{"formula": "olivine lithium zinc chloride", "xc": "ML-HSE06", "predicted minimum direct band gap with spin-orbit coupling [eV]": 6.3}
{"formula": "rubidium copper titanium telluride (Rb₂CuTiTe₄)", "sg": "Fddd, No. 70", "xc": "ML-HSE06", "predicted minimum direct band gap with spin-orbit coupling [eV]": 0.7}